Approximate values from a learned model for possibly hypothetical materials (not calculations):

Within ML-r2SCAN+rVV10, a C2/m CuAl(10-1)/Pm-3m PrZn(110) stack is found to have a shortest nearest-neighbor distance across the interface of 2.47 Å.